ZnSe (110) covered by Nb<sub>2</sub>Se (001) by ML-r2SCAN+rVV10 -> shortest distance across the interface 2.7 Å
Zr<sub>8</sub>Al<sub>3</sub>CuPt<sub>7</sub>Rh (P4/mmm) by ML-r²SCAN -> optical reflectivity R at 550 nm 53 %